Neural-network predictions for real and hypothetical materials

F on O's site in CaVO2(SeO3)F (space group Pbca) (in the growth that favours it most) was studied in ML-r2SCAN with HSE06 band edges (remark: further charges may be stable), where its defect formation energy ΔHD,q (q = 0, EF = EV) equals 1.1 eV.
Fe on Ga's site in GaSi9Ge7N (space group Pna21) (in the growth that favours it most) was studied in ML-r2SCAN with HSE06 band edges (remark: further charges may be stable), where its defect formation energy ΔHD,q (q = 0, EF = EV) equals 2.1 eV.